1. monolayer HfSe2 on Cd(0001): ML-r2SCAN+rVV10 with HSE06 band edges (remark: this method failed a lab check) n-type SBH 0.2 eV
2. As(01-12)/1L SnS junction: ML-r2SCAN+rVV10 with HSE06 band edges (remark: this method failed a lab check) n-type SBH 1.2 eV
3. Pb(100)/1L MoSSe (Se side down) junction: ML-r2SCAN+rVV10 with HSE06 band edges (remark: this method failed a lab check) n-type SBH 0.6 eV
4. TaC(100)/1L WSi₂N₄ junction: ML-r2SCAN+rVV10 with HSE06 band edges (remark: this method failed a lab check) n-type SBH 0.4 eV
5. Ti₂CCl₂/1L MoSSe (Se side down) junction: ML-r2SCAN+rVV10 with HSE06 band edges (remark: this method failed a lab check) n-type SBH 1.1 eV
6. Mo(111)/1L SnS junction: ML-r2SCAN+rVV10 with HSE06 band edges (remark: this method failed a lab check) n-type SBH 0.8 eV
7. Co(10-10)/1L TiS₃ junction: ML-r2SCAN+rVV10 with HSE06 band edges (remark: this method failed a lab check) n-type SBH 0.1 eV
8. monolayer GaTe on TaSe2: ML-r2SCAN+rVV10 with HSE06 band edges (remark: this method failed a lab check) n-type SBH 1.7 eV
9. monolayer BiOCl on Rh(111): ML-r2SCAN+rVV10 with HSE06 band edges (remark: this method failed a lab check) n-type SBH -0.1 eV
10. monolayer ZrSe3 on Cd(10-10): ML-r2SCAN+rVV10 with HSE06 band edges (remark: this method failed a lab check) n-type SBH 0.4 eV
11. Pt₃Sn(111)/1L BiOCl junction: ML-r2SCAN+rVV10 with HSE06 band edges (remark: this method failed a lab check) n-type SBH 0.3 eV
12. Ta₂Se/1L MoSe₂ junction: ML-r2SCAN+rVV10 with HSE06 band edges (remark: this method failed a lab check) n-type SBH 0.3 eV
13. Cu(110)/1L SnSe junction: ML-r2SCAN+rVV10 with HSE06 band edges (remark: this method failed a lab check) n-type SBH 0.6 eV
14. Pd(100)/1L SnS₂ junction: ML-r2SCAN+rVV10 with HSE06 band edges (remark: this method failed a lab check) n-type SBH 0.4 eV
15. Mo(111)/1L MoTe₂ junction: ML-r2SCAN+rVV10 with HSE06 band edges (remark: this method failed a lab check) n-type SBH 0.6 eV
16. TiSe₂/1L Bi₂Te₃ junction: ML-r2SCAN+rVV10 with HSE06 band edges (remark: this method failed a lab check) n-type SBH 0.3 eV
17. Ru(11-20)/1L Sb₂Te₃ junction: ML-r2SCAN+rVV10 with HSE06 band edges (remark: this method failed a lab check) n-type SBH -0.1 eV
18. Pb(100)/1L α-In₂Se₃ (tetrahedral In down) junction: ML-r2SCAN+rVV10 with HSE06 band edges (remark: this method failed a lab check) n-type SBH 0.2 eV
19. NbS₂/1L PdSe₂ junction: ML-r2SCAN+rVV10 with HSE06 band edges (remark: this method failed a lab check) n-type SBH 1.8 eV
20. TaSe₂/1L Bi₂Se₃ junction: ML-r2SCAN+rVV10 with HSE06 band edges (remark: this method failed a lab check) n-type SBH 0.1 eV
21. Cu(110)/1L SnSe₂ junction: ML-r2SCAN+rVV10 with HSE06 band edges (remark: this method failed a lab check) n-type SBH 0.2 eV
22. IrTe₂/1L SnO junction: ML-r2SCAN+rVV10 with HSE06 band edges (remark: this method failed a lab check) n-type SBH 2.3 eV
23. In(001)/1L SnO junction: ML-r2SCAN+rVV10 with HSE06 band edges (remark: this method failed a lab check) n-type SBH 1.7 eV
24. monolayer ZrSe3 on PtTe2: ML-r2SCAN+rVV10 with HSE06 band edges (remark: this method failed a lab check) n-type SBH 0.4 eV
25. NiSi₂(110)/1L PdSe₂ junction: ML-r2SCAN+rVV10 with HSE06 band edges (remark: this method failed a lab check) n-type SBH 1.0 eV
26. ZrN(100)/1L GaTe junction: ML-r2SCAN+rVV10 with HSE06 band edges (remark: this method failed a lab check) n-type SBH 0.3 eV
27. monolayer MoS2 on Ga(010): ML-r2SCAN+rVV10 with HSE06 band edges (remark: this method failed a lab check) n-type SBH 0.5 eV
28. NbS₂/1L α-In₂Se₃ (octahedral In down) junction: ML-r2SCAN+rVV10 with HSE06 band edges (remark: this method failed a lab check) n-type SBH 0.7 eV
29. NiSi₂(111)/1L ZrS₂ junction: ML-r2SCAN+rVV10 with HSE06 band edges (remark: this method failed a lab check) n-type SBH 0.4 eV
30. Pt₃Sn(111)/1L Sb₂Te₃ junction: ML-r2SCAN+rVV10 with HSE06 band edges (remark: this method failed a lab check) n-type SBH 0.0 eV
31. monolayer PtTe2 on VSe2: ML-r2SCAN+rVV10 with HSE06 band edges (remark: this method failed a lab check) n-type SBH 0.8 eV
32. Re(0001)/1L BiOI junction: ML-r2SCAN+rVV10 with HSE06 band edges (remark: this method failed a lab check) n-type SBH -0.6 eV